CuSbOs₂ (space group Pmn2₁) was studied in ML-DFT (r2SCAN), where its bulk resistivity at room temperature equals 42.7 μΩ·cm. Fe₃CuPd₂C₃ (space group R-3m) was studied in ML-DFT (r2SCAN), where its bulk resistivity at room temperature equals 34.8 μΩ·cm. La2AuSn8 (space group P4/mmm) was studied in ML-PBEsol + spin-orbit coupling, where its bulk resistivity at room temperature equals 42.4 μΩ·cm. Li3Be3Ga4Ge5 (space group R-3) was studied in ML-DFT (r2SCAN), where its bulk resistivity at room temperature equals 40.4 μΩ·cm. Within ML-DFT (r2SCAN), Y₅InSe₄ (space group I4/m) is found to have a bulk resistivity at room temperature of 31.5 μΩ·cm. AlTi₄O₃ (space group P6₃/mmc) was studied in ML-DFT (r2SCAN), where its bulk resistivity at room temperature equals 79 μΩ·cm. As₄PtAu₃N₅ (space group Pmmm) was studied in ML-DFT (PBEsol), where its bulk resistivity at room temperature equals 25.1 μΩ·cm. Within ML-DFT (r2SCAN), Y₆PTe₅ (space group C2/m) is found to have a bulk resistivity at room temperature of 60 μΩ·cm. Ag₃Ge₂ (space group P-6m2) was studied in ML-DFT (r2SCAN), where its bulk resistivity at room temperature equals 16.3 μΩ·cm. Within ML-DFT (r2SCAN), Ca₃ScSe₄ (space group I4/m) is found to have a bulk resistivity at room temperature of 35.3 μΩ·cm. Within ML-DFT (r2SCAN), ScVB3 (space group P4/mbm) is found to have a bulk resistivity at room temperature of 19.0 μΩ·cm. La₃SnS₂ (space group Immm) was studied in ML-DFT (PBEsol), where its bulk resistivity at room temperature equals 27.6 μΩ·cm. Within ML-DFT (r2SCAN), La5B2As6 (space group C2/m) is found to have a bulk resistivity at room temperature of 74 μΩ·cm. ErOs₂Sn₂ (space group I4/mmm) was studied in ML-DFT (r2SCAN), where its bulk resistivity at room temperature equals 37.6 μΩ·cm. Within ML-DFT (r2SCAN), Ca₇Ti₂Ge₃B₂Ru (space group P4mm) is found to have a bulk resistivity at room temperature of 72 μΩ·cm. Within ML-DFT (r2SCAN), Ba4SnSbO (space group Cmcm) is found to have a bulk resistivity at room temperature of 120 μΩ·cm. YNiSe (space group P2₁3) was studied in ML-DFT (r2SCAN), where its bulk resistivity at room temperature equals 97 μΩ·cm. Within ML-DFT (r2SCAN), Mn₂PdBi₂ (space group P2/m) is found to have a bulk resistivity at room temperature of 41.3 μΩ·cm. Sc₂Ga₃ (space group Cmcm) was studied in ML-PBEsol + spin-orbit coupling, where its bulk resistivity at room temperature equals 43.3 μΩ·cm. Within ML-DFT (r2SCAN), Ag₂Ni₃Ga (space group P-3) is found to have a bulk resistivity at room temperature of 8.7 μΩ·cm. Within ML-DFT (r2SCAN), Cu₁₉Ge₁₆ (space group P1) is found to have a bulk resistivity at room temperature of 32.4 μΩ·cm. SiGe₂Mo₃Au₃ (space group I-42m) was studied in ML-DFT (r2SCAN), where its bulk resistivity at room temperature equals 95 μΩ·cm. Within ML-DFT (PBEsol), Ca2MnIr4Si3 (space group P-4m2) is found to have a bulk resistivity at room temperature of 69 μΩ·cm. Within ML-DFT (r2SCAN), SrC₆F (space group P-6m2) is found to have a bulk resistivity at room temperature of 7.4 μΩ·cm. Within ML-PBEsol + spin-orbit coupling, Al₄Fe₄Ag (space group Pnma) is found to have a bulk resistivity at room temperature of 61 μΩ·cm. Within ML-DFT (r2SCAN), PbGeO (space group R-3) is found to have a bulk resistivity at room temperature of 49 μΩ·cm. Within ML-DFT (r2SCAN), Nb₆MnGa₂ (space group P-62m) is found to have a bulk resistivity at room temperature of 53 μΩ·cm. Hf₃GeTe₁₂Au₃ (space group P6₃/mmc) was studied in ML-DFT (r2SCAN), where its bulk resistivity at room temperature equals 147 μΩ·cm. Li₂HfPd₂Ag (space group P4/mmm) was studied in ML-DFT (r2SCAN), where its bulk resistivity at room temperature equals 12.0 μΩ·cm. Ti6Sb5Au (space group I4/mmm) was studied in ML-DFT (r2SCAN), where its bulk resistivity at room temperature equals 57 μΩ·cm. Within ML-PBEsol + spin-orbit coupling, TaMg (space group I-42m) is found to have a bulk resistivity at room temperature of 43.5 μΩ·cm. W₅TcNi₂B₆ (space group R-3m) was studied in ML-DFT (PBEsol), where its bulk resistivity at room temperature equals 31.5 μΩ·cm.